Calculated results with some random noise added

monoclinic hafnium dioxide, Ba_Hf–Nb_Hf pair by approximate DFT-HSE06 (remark: the host may rearrange around Ba_Hf(0)) -> association energy for neutral defects (energy released on pairing) 2.43 eV